# Neural-network predictions for known or invented materials (not first-principles results)

P4/mmm TlAlF4(001) on I-42m Zr3GeO8(001); ML-r2SCAN+rVV10 (remark: this method failed a lab check); work of separation: 0.3 J/m²
Fm-3m BaTe(100) on R3m GeSe(11-20); ML-r2SCAN+rVV10 (remark: this method failed a lab check); work of separation: 0.5 J/m²
cubic PbSe(110) on a rhombohedral GaF3(10-14) substrate; ML-r2SCAN+rVV10 (remark: this method failed a lab check); work of separation: 0.7 J/m²
F-43m BeS(110) on I41md NbAs(101); ML-r2SCAN+rVV10 (remark: this method failed a lab check); work of separation: 0.9 J/m²
orthorhombic GeS(100) on a rhombohedral Sb2Te2Se(0001) substrate; ML-r2SCAN+rVV10 (remark: this method failed a lab check); work of separation: 0.3 J/m²
orthorhombic LiC(011) on an orthorhombic Sr2In2O5(100) substrate, coincidence cell 2; ML-r2SCAN+rVV10 (remark: this method failed a lab check); work of separation: 1.6 J/m²
rock-salt MgO(100) on an orthorhombic NiGe(101) substrate; ML-r2SCAN+rVV10 (remark: this method failed a lab check); work of separation: 0.9 J/m²
cubic CsPbF3(100) on a cubic Rb2PtCl6(111) substrate; ML-r2SCAN+rVV10 (remark: this method failed a lab check); work of separation: 0.3 J/m²
bcc Cr(100) on a hexagonal WSe2(0001) substrate, coincidence cell 2; ML-r2SCAN+rVV10 (remark: this method failed a lab check); work of separation: 0.9 J/m²
Pm-3m Ca3PN(110) on Fm-3m NaF(100); ML-r2SCAN+rVV10 (remark: this method failed a lab check); work of separation: 0.4 J/m²
orthorhombic TiGe2(010) on a cubic CoSi2(111) substrate; ML-r2SCAN+rVV10 (remark: this method failed a lab check); work of separation: 2.3 J/m²
C15 YNi2(100) on a rhombohedral CdCN2(01-12) substrate; ML-r2SCAN+rVV10 (remark: this method failed a lab check); work of separation: 2.0 J/m²
fcc Cu(100) on a cubic KNiF3(100) substrate; ML-r2SCAN+rVV10 (remark: this method failed a lab check); work of separation: 1.0 J/m²
orthorhombic Cs2P3(111) on a tetragonal Ba2ZnN2(001) substrate; ML-r2SCAN+rVV10 (remark: this method failed a lab check); work of separation: 0.4 J/m²
rhombohedral Bi(01-12) on a trigonal HfS2(0001) substrate; ML-r2SCAN+rVV10 (remark: this method failed a lab check); work of separation: 0.3 J/m²
tetragonal WB(001) on a B27-TiB(101) substrate; ML-r2SCAN+rVV10 (remark: this method failed a lab check); work of separation: 5.3 J/m²
cubic PtAl(100) on a tetragonal ZnF2(101) substrate; ML-r2SCAN+rVV10 (remark: this method failed a lab check); work of separation: 1.2 J/m²
P43212 ZnP2(001) on Pmc21 AlInN2(100) [wurtzite (11-20)]; ML-r2SCAN+rVV10 (remark: this method failed a lab check); work of separation: 1.5 J/m²
cubic AgSbF6(110) on an orthorhombic AlGaN2(010) [wurtzite (10-10)] substrate; ML-r2SCAN+rVV10 (remark: this method failed a lab check); work of separation: 1.2 J/m²
cubic PbTe(110) on an orthorhombic La3TaO7(001) substrate; ML-r2SCAN+rVV10 (remark: this method failed a lab check); work of separation: 0.7 J/m²
cubic Xe(100) on an orthorhombic BaPdS2(010) substrate; ML-r2SCAN+rVV10 (remark: this method failed a lab check); work of separation: 0.2 J/m²
β-NaN3(01-12) on a hexagonal BN(0001) substrate; ML-r2SCAN+rVV10 (remark: this method failed a lab check); work of separation: 0.3 J/m²
fcc Rh(111) on a rhombohedral Sr2NBr(0001) substrate, coincidence cell 2; ML-r2SCAN+rVV10 (remark: this method failed a lab check); work of separation: 0.7 J/m²
orthorhombic GeS(100) on a tetragonal SrMoO4(001) substrate; ML-r2SCAN+rVV10 (remark: this method failed a lab check); work of separation: 0.4 J/m²
AlB2-type YbSi2(10-11) on a cubic CaS(100) substrate; ML-r2SCAN+rVV10 (remark: this method failed a lab check); work of separation: 0.7 J/m²
cubic SrF2(110) on a rock-salt LiI(110) substrate; ML-r2SCAN+rVV10 (remark: this method failed a lab check); work of separation: 0.6 J/m²
Pnma SrZrO3(001) on P42/mnm SnO2(100); ML-r2SCAN+rVV10 (remark: this method failed a lab check); work of separation: 2.3 J/m²
cubic SnF3(110) on a chalcopyrite CuBS2(101) substrate; ML-r2SCAN+rVV10 (remark: this method failed a lab check); work of separation: 0.5 J/m²
hexagonal Ti(0001) on a monoclinic Sb2AsS2(20-1) substrate; ML-r2SCAN+rVV10 (remark: this method failed a lab check); work of separation: 3.2 J/m²
tetragonal ZnSnP2(101) on a cubic Cu3TaSe4(100) substrate; ML-r2SCAN+rVV10 (remark: this method failed a lab check); work of separation: 0.7 J/m²
orthorhombic PtSi(100) on a rhombohedral BiFeO3(11-20) substrate; ML-r2SCAN+rVV10 (remark: this method failed a lab check); work of separation: 2.4 J/m²
Pm-3m Ti3AlN(100) on R-3m RbErO2(0001); ML-r2SCAN+rVV10 (remark: this method failed a lab check); work of separation: 0.3 J/m²